Estimates for ideal, clean interfaces

I4/mcm Ta5Si3(110) on Pm-3m VTc(110); ML-r2SCAN+rVV10; work of separation per unit area: 4.99 J/m²
CoAl(110) on Pd2Si(0001) (Fe2P structure); ML-r2SCAN+rVV10 (remark: this method has passed no lab check, and failed one on pairs that react); interface separation energy: 3.27 J/m²